compound  symmetry  method  effective mass of holes in the c direction [m_0]
Ag2RbCs3P2  Pm  ML-r²SCAN+rVV10  2.19
Tl5Cl9  R-3c  ML-r²SCAN+rVV10  4.2
BiMoIrO6  P21/c  ML-r²SCAN+U  1.67
HfSc2HgTe6  R3  ML-r2SCAN meta-GGA  0.63
GaKH2  Cmcm  ML-r2SCAN meta-GGA  0.272
Ag2LiSbI6  R-3  ML-r²SCAN+rVV10  2.17
LiMg4Os2H13  P63/mmc  ML-r2SCAN meta-GGA  7.6
AgAl5Te8  P-42m  ML-r²SCAN+rVV10  6.6
TiMnLi2O4  I-4m2  ML-r²SCAN+U  5.9
Li3FrSeO4  I-42d  ML-r²SCAN+rVV10  4.0
Mo2ZnO7  Pc  ML-r2SCAN meta-GGA  5.5
TaScO4  Cmmm  ML-r2SCAN meta-GGA  2.20
ClF3  P-4n2  ML-r2SCAN meta-GGA  6.9
Ag2PtBr6  R-3  ML-r²SCAN+rVV10  4.1
C12H8Cl2N2O2Ru  Pc  ML-r²SCAN+rVV10  8.1
MnKF5  Pmmn  ML-r²SCAN+U  10.4
Ba2GaO5B  Pm  ML-r2SCAN meta-GGA  5.0
Ca2MgH6  P-3m1  ML-r2SCAN meta-GGA  0.65
Sr6Lu2BiH3O9  Pnma  ML-r2SCAN meta-GGA  3.9
Tc2Se2O13  Pmmm  ML-r²SCAN+rVV10  9.2
CdCaSrP2  Cmc2_1  ML-r²SCAN+rVV10  0.55
C14H10N4S6  P21/c  ML-r²SCAN+rVV10  3.9
TeOCl4  I4  ML-r²SCAN+rVV10  5.8
Mg2Rb2SbPCl12  Imma  ML-r²SCAN+rVV10  10.6